cubic K3NbS4 (space group P-43m)
functional: ML-r2SCAN+rVV10 and r2SCAN
hydrostatic d coefficient magnitude: 0.05 pC/N